Within ML-HSE06, WMn3 (Fm-3m, cubic) is found to have a predicted band gap of 0.0 eV.
LiPtRhO4 (P4122, tetragonal) was studied in ML-HSE06, where its predicted band gap equals 3.2 eV.
Ba7CaGe7WO24 (P212121, orthorhombic) was studied in ML-HSE06, where its predicted band gap equals 1.8 eV.
SrGa4O7 (Pmn21, orthorhombic) was studied in ML-HSE06, where its predicted band gap equals 4.5 eV.
Ni2SbAs (Pca21, orthorhombic) was studied in ML-HSE06, where its predicted band gap equals 0.0 eV.
Within ML-HSE06, RbNaCoMnSe3 (Cm, monoclinic) is found to have a predicted band gap of 2.2 eV.
BeCd8HgSe10 (P3m1, trigonal) was studied in ML-HSE06, where its predicted band gap equals 1.3 eV.
LiZrF5 (P21/c, monoclinic) was studied in ML-DD-RSH-CAM with spin-orbit coupling, where its predicted band gap equals 11.1 eV.
Within ML-HSE06, Tl8Si3GeSe8O4 (C2/m, monoclinic) is found to have a predicted band gap of 2.0 eV.
Within ML-HSE06, Ba3Sr12Si3AsP14 (C2/m, monoclinic) is found to have a predicted band gap of 0.1 eV.
Within ML-HSEsol, Na3Sm7Te12 (Pmn21, orthorhombic) (remark: 4f levels left out) is found to have a predicted band gap of 1.1 eV.
Yb2CuGe4Se12 (P-1) was studied in ML-HSE06, where its predicted band gap equals 0.9 eV.
Within ML-PBE0, YRaO4 (I41md, tetragonal) is found to have a predicted band gap of 2.7 eV.
Er2SiN4Se (Pbcm) was studied in ML-HSE06 (remark: 4f levels left out), where its predicted band gap equals 2.6 eV.
MnMoS4 (P-6m2, hexagonal) was studied in ML-HSE06, where its predicted band gap equals 0.8 eV.
Within ML-HSE06, Ca2PbTe3 (P4/nmm) is found to have a predicted band gap of 1.5 eV.